This document contains no calculations or measurements, only machine-learned estimates of what each named method would give. Some random noise has been added.

Our ML-predicted r2SCAN estimate of the energy of segregation (dopant at the optimal interface site minus dopant in the semiconductor) for substitutional silicon at the Ge(110) face beneath a layer of ZrGe (remark: an idealized interface) is -0.2 eV.
For the relaxed work of separation (cost per unit area of detaching the film, with the impurity on the more favourable face) for a layer of Ir(111) on a substrate of ZnO(10-10) (wurtzite structure) with 9.0 atoms/nm² of sulfur sandwiched between them (remark: not checked against measurements), the ML-predicted r2SCAN value is about 0.3 J/m^2.
Entry for the Mo(110)/Si-ended CoSi(111) (FeSi structure) interface after the addition of 8.0 zirconium atoms per square nanometre (remark: this method has passed no lab check, and failed one on pairs that react): ML-predicted r2SCAN+rVV10 work of separation after relaxation = 4.6 J/m^2.
For a system consisting of a vacancy decorated with one As and three Te on adjacent substitutional sites in diamond cubic Si (Fd-3m), the ML-predicted HSE06 total binding energy (neutral cluster relative to all its separate neutral parts, positive if bound) is 10.2 eV.
Applied to the first-neighbour pair formed by the O_Se substitutional defect and the germanium-on-Mo substitution in monolayer MoSe2, ML-predicted HSE06 gives the pairing energy (isolated neutral defects minus neutral pair, positive if bound) as 0.54 eV.
